Estimated by a model fitted to DFT

- CuAl₂ (101) with a Pb (111) overlayer: ML-predicted r2SCAN+rVV10 work of separation 1.4 J/m²
- Pmc21 ScAlN2(100) [wurtzite (11-20)] on I41/amd BaCu2O2(100): ML-predicted r2SCAN+rVV10 work of separation 2.24 J/m²
- Fm-3m PaAs(100) on P63/mmc SrIn2P2(0001): ML-predicted r2SCAN+rVV10 (remark: this method failed a lab check: work of separation) work of separation 1.49 J/m²
- IrO₂ (100) with a Fe₃Si (110) overlayer: ML-predicted r2SCAN+rVV10 work of separation 3.74 J/m²
- BaI₂ (100) with a TbMg (100) overlayer: ML-predicted r2SCAN+rVV10 (remark: this method failed a lab check: work of separation) work of separation 1 J/m²
- B₆As (101̄1) with an Ag (110) overlayer: ML-predicted r2SCAN+rVV10 (remark: this method failed a lab check: work of separation) work of separation 1.68 J/m²
- Pb₂OClF (010) with a V₂Se₉ (110) overlayer: ML-predicted r2SCAN+rVV10 work of separation 0.45 J/m²
- R-3 YI3(0001) on P63/mmc LiO(10-10): ML-predicted r2SCAN+rVV10 work of separation 0.2 J/m²
- Fd-3m LaRh2(110) on Fd-3m YIr2(110): ML-predicted r2SCAN+rVV10 work of separation 4.61 J/m²
- P4/mmm MnPt(001) on I4/mmm Ba3In2O6(001): ML-predicted r2SCAN+rVV10 (remark: this method failed a lab check: work of separation) work of separation 1.48 J/m²
- I4/mmm ZrAl3(001) on I41/amd Sn(110): ML-predicted r2SCAN+rVV10 work of separation 1.79 J/m²
- LiF (100) with a NaCl (110) overlayer: ML-predicted r2SCAN+rVV10 work of separation 0.3 J/m²
- Sc (0001) deposited on AlN (101̄0): ML-predicted r2SCAN+rVV10 (remark: this method failed its lab check) work of separation 2.8 J/m²
- Nd₂O₃ (011̄1) with a Tb (101̄0) overlayer: ML-predicted r2SCAN+rVV10 (remark: this method failed a lab check: work of separation) work of separation 1.74 J/m²
- Pt₂Ge (112̄1) with a CrB (021) overlayer: ML-predicted r2SCAN+rVV10 work of separation 4.06 J/m²
- Fm-3m Pt(111) on I-42d AgAlS2(103): ML-predicted r2SCAN+rVV10 (remark: this method failed a lab check: work of separation) work of separation 2.15 J/m²
- Zr₃O (112̄3) with a BaAg₂ (011) overlayer: ML-predicted r2SCAN+rVV10 work of separation 1.92 J/m²
- BaMgF₄ (010) with a CoB (210) overlayer: ML-predicted r2SCAN+rVV10 (remark: this method failed a lab check: work of separation) work of separation 0.59 J/m²
- Cu₃Sn (100) with a tetragonal MoO₂ (101) overlayer: ML-predicted r2SCAN+rVV10 work of separation 1.55 J/m²
- BiCuS₂ (001) with a GeSe (100) overlayer: ML-predicted r2SCAN+rVV10 work of separation 0.4 J/m²
- AlInAs₂ (112) [zincblende (110)] with a RbGeI₃ (110) overlayer: ML-predicted r2SCAN+rVV10 work of separation 0.32 J/m²
- ZnCN₂ (110) with a SrSn (111) overlayer: ML-predicted r2SCAN+rVV10 (remark: this method failed a lab check: work of separation) work of separation 0.74 J/m²
- K₃Sb (101̄0) with a Ti₃AlC₂ (0001) overlayer: ML-predicted r2SCAN+rVV10 (remark: this method failed a lab check: work of separation) work of separation 1.02 J/m²
- CuGaSe₂ (110) with a TiNb₃O₆ (101̄1) overlayer: ML-predicted r2SCAN+rVV10 work of separation 0.93 J/m²
- Ge (111) with a Re (0001) overlayer: ML-predicted r2SCAN+rVV10 (remark: this method failed a lab check: work of separation) work of separation 2.89 J/m²
- Mo₂N (001) with an InBi (001) overlayer: ML-predicted r2SCAN+rVV10 work of separation 1.64 J/m²
- VP (101̄0) with a Ba₂Nb₅O₉ (001) overlayer: ML-predicted r2SCAN+rVV10 work of separation 1.22 J/m²
- Cu₂HgSiTe₄ (001) with a TiAl₃ (001) overlayer: ML-predicted r2SCAN+rVV10 (remark: this method failed a lab check: work of separation) work of separation 1.84 J/m²
- BaS₃ (100) with a BaSnO₃ (100) overlayer: ML-predicted r2SCAN+rVV10 work of separation 1.08 J/m²
- CsPbF₃ (100) with a TlCl (100) overlayer: ML-predicted r2SCAN+rVV10 work of separation 0.29 J/m²
- Pd₂Si (0001) with a Tb (0001) overlayer: ML-predicted r2SCAN+rVV10 work of separation 3.78 J/m²
- CuAu₃ (111) with a hexagonal Co (0001) overlayer: ML-predicted r2SCAN+rVV10 work of separation 3.15 J/m²